Estimated by a model fitted to DFT

| compound | space group | case | theory | result |
|---|---|---|---|---|
| ZnTe | - | Ge interstitial in charge state 0, zinc-blende | estimated HSE06 | rate-limiting migration barrier 0.59 eV |
| ZnS | F-43m | W interstitial in the +1 charge state, zinc-blende | ML-r2SCAN | migration barrier 1.02 eV |
| HfSiO4 | - | interstitial Te atoms in charge state -2, zircon-type | estimated HSE06 | hopping barrier for long-range diffusion 0.6 eV |
| CaF2 | Fm-3m | 0 state of Pd_int, fluorite-type | ML-r2SCAN | migration energy 1.06 eV |